Neural-network predictions for possibly hypothetical materials (not simulated directly).

We ran ML-r2SCAN meta-GGA on Mg2CoIn8 in No. 123 and found that its imaginary part of the interband dielectric function at 3 eV is 10.0. We ran ML-r2SCAN meta-GGA on RhPt5Cu2 in I4/mmm and found that its imaginary part of the interband dielectric function at 3 eV is 12.1. When SnHfPdPt in No. 216 is calculated with ML-r2SCAN meta-GGA, the imaginary part of the interband dielectric function at 3 eV is 10.7. We ran ML-r2SCAN meta-GGA on Y6Ta3Zn6Cu2Ge in No. 186 and found that its imaginary part of the interband dielectric function at 3 eV is 11.6. When Sr4CoSn in No. 15 is calculated with ML-r2SCAN meta-GGA, the imaginary part of the interband dielectric function at 3 eV is 7.44. When Sr2La6Ir3 in No. 189 is calculated with ML-r2SCAN meta-GGA, the imaginary part of the interband dielectric function at 3 eV is 12.0. When Ba2PtZn3Al4 in P-4m2 is calculated with ML-r2SCAN meta-GGA, the imaginary part of the interband dielectric function at 3 eV is 10.6. We ran ML-r2SCAN meta-GGA on MgZrPd2Sn2 in No. 164 and found that its imaginary part of the interband dielectric function at 3 eV is 13.6. When Sn12Ge2Te11 in No. 150 is calculated with ML-r2SCAN+rVV10, the imaginary part of the interband dielectric function at 3 eV is 16.8. When Nb5MoSn2 in No. 12 is calculated with ML-r2SCAN meta-GGA, the imaginary part of the interband dielectric function at 3 eV is 21.4. When Ba8Pd3Ag in No. 166 is calculated with ML-r2SCAN+rVV10, the imaginary part of the interband dielectric function at 3 eV is 4.77. When CaYSc4Zn2Ga6 in No. 44 is calculated with ML-r2SCAN meta-GGA, the imaginary part of the interband dielectric function at 3 eV is 13.6. We ran ML-r2SCAN meta-GGA on Al6NiPt2N6 in C2/m and found that its imaginary part of the interband dielectric function at 3 eV is 4.68. We ran ML-r2SCAN meta-GGA on Y2MgGa6 in No. 164 and found that its imaginary part of the interband dielectric function at 3 eV is 20.7. When CaMg5Pd2 in No. 71 is calculated with ML-r2SCAN meta-GGA, the imaginary part of the interband dielectric function at 3 eV is 4.17. When UFe6Ge6 in No. 191 is calculated with ML-r2SCAN meta-GGA, the imaginary part of the interband dielectric function at 3 eV is 16.9.